Surrogate-model predictions

alpha-alumina, tin–vacancy complex (SnAl–VAl) by ML-estimated DFT-HSE06 -> complex binding energy (Sn_Al (q = +1) + V_Al (q = -3) → (Sn_Al–V_Al) (q = -2), positive means attraction) 1.73 eV
C (Fd-3m), interstitial H next to interstitial Li by estimated DFT-HSE06 -> complex binding energy (H_i (q = +1) + Li_i (q = +1) → (H_i–Li_i) (q = +2), positive means attraction) -0.36 eV
gallium nitride, fluorine–iron complex (F_N–Fe_i) by ML-predicted DFT-HSE06 -> complex binding energy (F_N (q = 0) + Fe_i (q = 0) → (F_N–Fe_i) (q = 0), positive means attraction) 0.89 eV
hexagonal La2O3 (P-3m1), Ca on La's site next to interstitial Co by ML-estimated DFT-HSE06 -> complex binding energy (Ca_La (q = -1) + Co_i (q = -1) → (Ca_La–Co_i) (q = -2), positive means attraction) 0.19 eV
bixbyite indium oxide, complex of a substitutional sulfur impurity at the oxygen site and a vanadium interstitial defect by surrogate DFT-HSE06 (remark: shallow levels aren't counted) -> (+2/+1) charge transition level above the VBM 2.21 eV
monoclinic zirconia, chlorine–hafnium complex (ClO–HfZr) by ML-estimated DFT-HSE06 -> complex binding energy (Cl_O (q = +1) + Hf_Zr (q = 0) → (Cl_O–Hf_Zr) (q = +1), positive means attraction) 0 eV
monoclinic HZO (Pc, #7), beryllium–lithium complex (Be_Hf–Li_i), alloy in an ordered configuration by estimated DFT-HSE06 (remark: shallow levels aren't counted) -> (+1/-1) charge transition level above the VBM 1.12 eV
zinc-blende SiGe (F-43m), N on Ge's site next to Sn on Ge's site, an ordered alloy by ML-estimated DFT-HSE06 (remark: shallow levels aren't counted) -> (0/-1) charge transition level above the VBM 0.73 eV